Predictions of a model fitted to DFT for materials that may not exist:

[ML-HSE06 + spin-orbit coupling] ZnCdSe (43.75% Zn)/In0.6875Al0.125Ga0.1875As heterostructure, (001) orientation, at the in-plane lattice constant of InP (remark: this method failed a lab check): conduction band offset of In0.6875Al0.125Ga0.1875As with respect to Zn0.4375Cd0.5625Se = -0.16 eV
[ML-HSE06 + spin-orbit coupling] In0.1875Ga0.8125As0.25Sb0.75/InAlAs (50% In) heterostructure, (001) orientation, at the in-plane lattice constant of InP (remark: this method failed a lab check): conduction band offset of In0.5Al0.5As with respect to In0.1875Ga0.8125As0.25Sb0.75 = -0.05 eV
[ML-HSE06 + spin-orbit coupling] SiGe (96.875% Ge)/SiGe (53.125% Ge) heterostructure, (110) orientation, at the in-plane lattice constant of Ge (remark: this method failed a lab check): conduction band offset of Si0.46875Ge0.53125 with respect to Si0.03125Ge0.96875 = -0.12 eV
[ML-HSE06 + spin-orbit coupling] InAlP (56.25% In)/InGaAs (37.5% In) heterostructure, (001) orientation, at the in-plane lattice constant of AlP0.75Sb0.25 (remark: this method failed a lab check): conduction band offset of In0.375Ga0.625As with respect to In0.5625Al0.4375P = -0.52 eV
[ML-HSE06 + spin-orbit coupling] In0.4375Al0.125Ga0.4375As/Hg0.6875Zn0.125Cd0.1875S heterostructure, (001) orientation, at the in-plane lattice constant of InP (remark: this method failed a lab check): conduction band offset of Hg0.6875Zn0.125Cd0.1875S with respect to In0.4375Al0.125Ga0.4375As = -0.64 eV
[ML-HSE06 + spin-orbit coupling] In0.4375Al0.5625As/In0.6875Ga0.3125P on GaAs(001) (remark: this method failed a lab check): conduction band offset of In0.6875Ga0.3125P with respect to In0.4375Al0.5625As = -0.23 eV
[ML-HSE06 + spin-orbit coupling] Al0.875Ga0.125As/In0.5625Al0.4375As0.0625P0.9375 on GaAs(001) (remark: this method failed a lab check): conduction band offset of In0.5625Al0.4375As0.0625P0.9375 with respect to Al0.875Ga0.125As = 0.03 eV
[ML-HSE06 + spin-orbit coupling] aluminum nitride/CdZnO (25% Cd) heterostructure, (10−10) orientation, at the in-plane lattice constant of Cd0.25Zn0.75O (remark: this method failed a lab check): conduction band offset of Cd0.25Zn0.75O with respect to AlN = -1.58 eV
[ML-HSE06 + spin-orbit coupling] Si/Si0.0625Ge0.90625Sn0.03125 on GaAs(001) (remark: this method failed a lab check): conduction band offset of Si0.0625Ge0.90625Sn0.03125 with respect to Si = 0.69 eV
[ML-HSE06 + spin-orbit coupling] InAlAs (18.75% In)/aluminum phosphide heterostructure, (001) orientation, at the in-plane lattice constant of GaAs0.8125Sb0.1875 (remark: this method failed a lab check): conduction band offset of AlP with respect to In0.1875Al0.8125As = -0.57 eV
[ML-HSE06 + spin-orbit coupling] InGaP (93.75% In)/aluminum arsenide heterostructure, (001) orientation, at the in-plane lattice constant of InP (remark: this method failed a lab check): conduction band offset of AlAs with respect to In0.9375Ga0.0625P = 0.33 eV
[ML-HSE06 + spin-orbit coupling] HgCdTe (37.5% Hg)/cadmium telluride heterostructure, (001) orientation, at the in-plane lattice constant of CdTe (remark: this method failed a lab check): conduction band offset of CdTe with respect to Hg0.375Cd0.625Te = 0.48 eV
[ML-HSE06 + spin-orbit coupling] aluminum antimonide/AlGaSb (12.5% Al) heterostructure, (110) orientation, at the in-plane lattice constant of InAs (remark: this method failed a lab check): conduction band offset of Al0.125Ga0.875Sb with respect to AlSb = -0.25 eV
[ML-HSE06 + spin-orbit coupling] Al0.9375Ga0.0625As0.9375Sb0.0625/GaAsSb (25% Sb) heterostructure, (001) orientation, at the in-plane lattice constant of GaAs (remark: this method failed a lab check): conduction band offset of GaAs0.75Sb0.25 with respect to Al0.9375Ga0.0625As0.9375Sb0.0625 = -0.05 eV
[ML-HSE06 + spin-orbit coupling] GaAs0.75P0.0625Sb0.1875/GaAsSb (18.75% Sb) heterostructure, (001) orientation, at the in-plane lattice constant of GaAs (remark: this method failed a lab check): conduction band offset of GaAs0.8125Sb0.1875 with respect to GaAs0.75P0.0625Sb0.1875 = -0.04 eV
[ML-HSE06 + spin-orbit coupling] AlGaSb (62.5% Al)/InAsP (68.75% P) heterostructure, (001) orientation, at the in-plane lattice constant of InAs (remark: this method failed a lab check): conduction band offset of InAs0.3125P0.6875 with respect to Al0.625Ga0.375Sb = -1.05 eV
[ML-HSE06 + spin-orbit coupling] aluminum arsenide/In0.5625Al0.3125Ga0.125P heterostructure, (110) orientation, at the in-plane lattice constant of GaAs (remark: this method failed a lab check): conduction band offset of In0.5625Al0.3125Ga0.125P with respect to AlAs = 0.13 eV
[ML-HSE06 + spin-orbit coupling] AlAsSb (87.5% Sb)/In0.3125Al0.6875As0.5Sb0.5 heterostructure, (001) orientation, at the in-plane lattice constant of InP (remark: this method failed a lab check): conduction band offset of In0.3125Al0.6875As0.5Sb0.5 with respect to AlAs0.125Sb0.875 = 0.08 eV
[ML-HSE06 + spin-orbit coupling] AlGaN (87.5% Al)/InAlN (6.25% In) heterostructure, (0001) orientation, at the in-plane lattice constant of GaN (remark: this method failed a lab check): conduction band offset of In0.0625Al0.9375N with respect to Al0.875Ga0.125N = -0.16 eV
[ML-HSE06 + spin-orbit coupling] aluminum nitride/In0.0625Al0.0625Ga0.875N heterostructure, (10−10) orientation, at the in-plane lattice constant of AlN (remark: this method failed a lab check): conduction band offset of In0.0625Al0.0625Ga0.875N with respect to AlN = -1.38 eV
[ML-HSE06 + spin-orbit coupling] AlAs0.6875P0.3125/AlAs0.875P0.125 on AlAs(001) (remark: this method failed a lab check): conduction band offset of AlAs0.875P0.125 with respect to AlAs0.6875P0.3125 = 0.10 eV
[ML-HSE06 + spin-orbit coupling] InAlAs (25% In)/In0.25Al0.75As0.5625Sb0.4375 heterostructure, (001) orientation, at the in-plane lattice constant of InP (remark: this method failed a lab check): conduction band offset of In0.25Al0.75As0.5625Sb0.4375 with respect to In0.25Al0.75As = 0.20 eV
[ML-HSE06 + spin-orbit coupling] AlAs0.4375P0.5625/Al0.9375Ga0.0625As0.875Sb0.125 on GaAs(001) (remark: this method failed a lab check): conduction band offset of Al0.9375Ga0.0625As0.875Sb0.125 with respect to AlAs0.4375P0.5625 = 0.26 eV
[ML-HSE06 + spin-orbit coupling] AlAsP (62.5% P)/AlGaAs (43.75% Al) heterostructure, (001) orientation, at the in-plane lattice constant of GaP (remark: this method failed a lab check): conduction band offset of Al0.4375Ga0.5625As with respect to AlAs0.375P0.625 = 0.41 eV